Crystal & Symmetry & Case & Functional & Remark & Result \\
\hline
Re3TeW3Se & Pm-3n & neutral Te vacancy, Te-rich & ML-DFT (r2SCAN) & - & defect formation energy 1.82 eV \\
C3H4N2O2 & C2/c & - & ML-DFT (r2SCAN) & - & energy of formation -0.42 eV/atom \\
magnesium difluoride (MgF$_{2}$) & P4$_{2}$/mnm & S-for-F substitution (S$_\text{F}$) & ML-r²SCAN with HSE06 band edges & further charges may be stable & transition level above valence band (0/-1) 5.78 eV \\
In$_{0.25}$Al$_{0.5625}$Ga$_{0.1875}$N/Al$_{0.6875}$In$_{0.3125}$N heterostructure, pseudomorphic on AlN(0001) & - & - & ML-HSE06+SOC & this method failed a lab check & electron barrier from the first layer into the second -0.13 eV \\
Ga$_{0.0625}$In$_{0.9375}$As/Ga$_{0.625}$In$_{0.375}$As heterostructure, pseudomorphic on GaSb(001) & - & - & ML-HSE06+SOC & this method failed a lab check & hole barrier from the first layer into the second -0.20 eV \\
melt-quenched amorphous 70.7HfO$_{2}$-10.8Y$_{2}$O$_{3}$-9P$_{2}$O$_{5}$-9.6SrO (mol%) & - & - & ML-r²SCAN+rVV10 & a learned potential made the glass & formation energy -3.57 eV/atom \\
Be$_{2}$CdHgSe$_{4}$ & P1 & Se interstitial (Se$_\text{i}$), in the growth that favours it most & ML-r²SCAN with HSE06 band edges & further charges may be stable & formation energy with Fermi level in mid gap 1.95 eV \\
Ag2BeSnO4 & I-4 & - & ML-DFT (r2SCAN) & - & static permittivity 12.1 \\